{"formula": "Ho₃Rh₃As₈", "sg": "Immm", "xc": "ML-r²SCAN", "electronic density of states at the Fermi level N(EF) [per eV per atom]": 0.337}